Output of a DFT surrogate for possibly hypothetical materials (not calculations)

ML-r²SCAN+U run on CoAcO3 in R-3c finished: high-frequency relative permittivity = 7.28
ML-r2SCAN run on Na4Sc3NpS8 in P-4 finished: optical dielectric constant calculated with r2SCAN = 6.22
ML-HSE06 run on K2NaLiTe2 in Ibam finished: high-frequency relative permittivity = 3.99
ML-r2SCAN run on Ra4Sr6Be5H30O30 in P2_1/m finished: optical dielectric constant calculated with r2SCAN = 2.79
ML-r2SCAN run on SrCeN2 in Cm finished: optical dielectric constant calculated with r2SCAN = 8.6
ML-HSE06 run on Ni3SiO5 in Pmm2 finished: high-frequency relative permittivity = 3.85
ML-HSE06 run on copper tungsten sulfide in P-42m finished: high-frequency relative permittivity = 5.34
ML-r²SCAN and r²SCAN+rVV10 run on Sr6Be2CdSb3As3 in P21 finished: high-frequency relative permittivity = 9.0
ML-r2SCAN run on Ca2PoF2 in I4/mmm finished: high-frequency relative permittivity = 5.18
ML-r2SCAN run on Ba3YIrS6 in P6_3/mmc finished: high-frequency relative permittivity = 6.04
ML-r2SCAN run on NdRhSc2O6 in P2_1/m finished: optical dielectric constant calculated with r2SCAN = 5.91
ML-HSE06 run on KBW2O8 in P-3m1 finished: high-frequency relative permittivity = 2.75
ML-HSE06 run on SiBO3 in P21/c finished: high-frequency relative permittivity = 2.37
ML-r2SCAN run on In2Ga3O6N in R3m finished: high-frequency relative permittivity = 4.36
ML-HSE06 run on Mo4Se3S2O3 in P3 finished: high-frequency relative permittivity = 9.9
ML-HSE06 run on Zn3PtO5 in P-1 finished: high-frequency relative permittivity = 4.77
ML-HSE06 run on LiMgNbO4 in P4_322 finished: high-frequency relative permittivity = 3.50
ML-HSE06 run on barium selenate in P2_1/c finished: high-frequency relative permittivity = 2.80
ML-HSE06 run on Ca2Mg(CO3)3 in P31c finished: high-frequency relative permittivity = 2.53
ML-r2SCAN run on Sc11Sb3O24 in P1 finished: high-frequency relative permittivity = 4.26
ML-r²SCAN and r²SCAN+rVV10 run on BaCuF4 in P4/nmm finished: high-frequency relative permittivity = 2.72
ML-r2SCAN run on ordered MgGe0.5Sn0.5P2 in P1 finished: optical dielectric constant calculated with r2SCAN = 8.2
ML-r2SCAN run on Tl3In2Te5Cl5 in Pnma finished: optical dielectric constant calculated with r2SCAN = 6.40
ML-HSE06 run on Sr7Ca2Zn8HgS18 in P2_12_12 finished: high-frequency relative permittivity = 5.05